Within ML-r²SCAN+rVV10, TlO(OH) [R3m, #160] is found to have a lattice contribution to the thermal conductivity at 300 K (directional average, single isotope per element, r2SCAN + BTE) of 8.3 W m-1 K-1. Mg8Hg8Si16BiAs31 [P1, #1] was studied in ML-HSEsol, where its predicted band gap equals 1.29 eV. TaSi2 deposited on 3C-SiC(001) was studied in ML-r2SCAN, where its interface energy equals 2.67 J/m^2. Within ML-GW (G0W0 from r²SCAN), AgSbIn [Pnma] is found to have a predicted band gap of 0.38 eV. SrSn0.5Ti0.5O3/Ba0.5Pb0.5TiO3 grown on SrTiO3(001) was studied in an ML model of a dielectric-dependent hybrid with spin–orbit coupling (remark: this method failed a lab check), where its ΔEc (Ba0.5Pb0.5TiO3 relative to SrSn0.5Ti0.5O3) equals -1.49 eV. UCo2Ge2 [C2/m, #12] was studied in ML-r2SCAN, where its E_form equals -0.32 eV atom⁻¹. Within ML-r²SCAN+rVV10, K2TiO2S [Cmcm, #63] is found to have a bulk modulus of 49.4 GPa. Within ML-r2SCAN, the (12-30) surface of MoTe [P63/m] is found to have a specific surface energy of 0.06 J/m^2. Within ML-r2SCAN, TaPt3 deposited on Si(111) is found to have an interface energy of 0.18 J/m^2. Within ML-r2SCAN, TaPd4Mn [C2/m, #12] is found to have a bulk modulus of 180 GPa. Within ML-r2SCAN, AlTi on a-HfO2, with 7 interfacial O atoms per nm² (remark: a learned potential made the glass; this method failed a lab check) is found to have an eWF of 3.68 eV. BaZn(TeO3)2 [P2_1/c, #14] was studied in ML-r2SCAN, where its total (electronic + ionic) dielectric constant equals 11.3.